Machine-learning estimates for known or invented materials (not simulated directly):

1. Pt(001)–Na<sub>2</sub>O(110) (antifluorite type) interface: ML-r2SCAN+rVV10 with HSE06 band edges electron barrier 1.25 eV
2. CoAl(110)–YVO<sub>4</sub>(110) (zircon type) interface: ML-r2SCAN+rVV10 with HSE06 band edges electron barrier 0.38 eV
3. Cd(0001)–YAlO<sub>3</sub>(001) (orthorhombic perovskite type) interface: ML-r2SCAN+rVV10 with HSE06 band edges electron barrier 3.31 eV
4. Pt(001)–SnO(001) (litharge type) interface: ML-r2SCAN+rVV10 with HSE06 band edges electron barrier 0.04 eV
5. Cr(110)–LaScO<sub>3</sub>(001) (orthorhombic perovskite type) interface: ML-r2SCAN+rVV10 with HSE06 band edges electron barrier 1.44 eV
6. Os(0001)–NaTaO<sub>3</sub>(010) (orthorhombic perovskite type) interface: ML-r2SCAN+rVV10 with HSE06 band edges electron barrier 0.67 eV
7. Re(0001) on SrO(001) (rock salt structure): ML-r2SCAN+rVV10 with HSE06 band edges electron barrier 2.03 eV
8. Bi(0001)–La<sub>2</sub>O<sub>3</sub>(0001) (A-type sesquioxide type) interface: ML-r2SCAN+rVV10 with HSE06 band edges electron barrier 2.83 eV